These calculated values have been blurred a little, so none is exact

An Y atom occupying a Hf lattice site complexed with a H interstitial in baddeleyite-type HfO<sub>2</sub> was studied in approximate HSE06, where its association energy (n-type limit, E<sub>F</sub> = E<sub>c</sub>, energy released on pairing) equals -0.3 eV.